Neural-network predictions for materials that may not exist:

Ag3Ca2Cu (Pmm2, no. 25) by ML-DFT (r2SCAN) → reflectivity at 650 nm 66.1 %
ZnSc3W2Rh6 (P3m1) by ML-DFT (r2SCAN) → Young's modulus E 191 GPa